# Values estimated by a neural network for possibly hypothetical materials (not simulated directly)

Compound, Symmetry, Case, Method, Remark, Result
HfEr₂S₅, "Pnma, #62", "Mg on the Er site (MgEr), in the growth that favours it most", ML-r²SCAN with HSE06 band edges, further charges may be stable, defect formation energy E^f for a mid-gap Fermi level 0.71 eV
Ba4PtSn11O16, Pm, K on Pt's site, ML-DD-RSH-CAM, further charges may be stable, charge-state transition level (0/−) referenced to the VBM 1.31 eV
PdSrO₂ (021), "Cmcm, #63", from the bulk band edges, ML-DFT-r2SCAN, -, ionization energy 3.44 eV
VN(110)/Pt₃Sn(111) interface, -, -, ML-r²SCAN+rVV10, this method failed a lab check, interface separation energy 2.88 J m⁻²